Estimates for ideal, clean interfaces

{"compound": "TaGe₂ (0001)/WC (112̄0) interface", "method": "ML-estimated r2SCAN+rVV10", "ideal work of separation (W_sep) [J m⁻²]": 3.96}
{"compound": "CuAl (001)/Cs₂HgO₂ (001) interface", "method": "ML-estimated r2SCAN+rVV10", "remark": "this method failed a lab check: work of separation", "ideal work of separation (W_sep) [J m⁻²]": 0.53}
{"compound": "ZrSi₂ (010)/MoP (101̄0) interface", "method": "ML-estimated r2SCAN+rVV10", "ideal work of separation (W_sep) [J m⁻²]": 3.41}
{"compound": "YbIn (110)/hexagonal GaN (112̄0) interface", "method": "ML-estimated r2SCAN+rVV10", "remark": "this method failed a lab check: work of separation", "ideal work of separation (W_sep) [J m⁻²]": 1.7}
{"compound": "Ni₃P (101)/TaAs₂ (101̄) interface", "method": "ML-estimated r2SCAN+rVV10", "ideal work of separation (W_sep) [J m⁻²]": 2.32}
{"compound": "Nb₅N₆ (101̄0)/TmIn₃ (100) interface", "method": "ML-estimated r2SCAN+rVV10", "ideal work of separation (W_sep) [J m⁻²]": 2.99}
{"compound": "K (110) on top of Ti-terminated Mn5Si3-type Ti₅Si₃ (0001)", "method": "ML-estimated r2SCAN+rVV10", "remark": "this method has passed no lab check, and failed one on pairs that react", "separation work [J m⁻²]": 0.83}
{"compound": "HoAs (100)/BaMoO₃ (100) interface", "method": "ML-estimated r2SCAN+rVV10", "ideal work of separation (W_sep) [J m⁻²]": 2.58}
{"compound": "P4/mbm Hf3Si2(100) on Fm-3m HfC(100)", "method": "ML-estimated r2SCAN+rVV10", "ideal work of separation (W_sep) [J m⁻²]": 2.92}
{"compound": "AlB2-type YSi₂ (112̄0)/PtAl (100) interface", "method": "ML-estimated r2SCAN+rVV10", "ideal work of separation (W_sep) [J m⁻²]": 2.07}
{"compound": "Fm-3m TbTe(100) on P63/mmc AuSn(10-10)", "method": "ML-estimated r2SCAN+rVV10", "ideal work of separation (W_sep) [J m⁻²]": 1.08}
{"compound": "Mg (0001)/KLaTe₂ (112̄0) interface", "method": "ML-estimated r2SCAN+rVV10", "remark": "this method failed a lab check: work of separation", "ideal work of separation (W_sep) [J m⁻²]": 0.54}
{"compound": "TiIr₃ (110)/Co₂FeSi (110) interface", "method": "ML-estimated r2SCAN+rVV10", "ideal work of separation (W_sep) [J m⁻²]": 5.26}
{"compound": "SrTiO₃ (100)/Cu₂CdGeTe₄ (001) interface", "method": "ML-estimated r2SCAN+rVV10", "ideal work of separation (W_sep) [J m⁻²]": 0.68}
{"compound": "ZrCoBi (110)/ScVO₄ (100) interface", "method": "ML-estimated r2SCAN+rVV10", "ideal work of separation (W_sep) [J m⁻²]": 1.53}
{"compound": "F-43m ScPtSb(100) on Pm-3m SrTiO3(100)", "method": "ML-estimated r2SCAN+rVV10", "ideal work of separation (W_sep) [J m⁻²]": 1.13}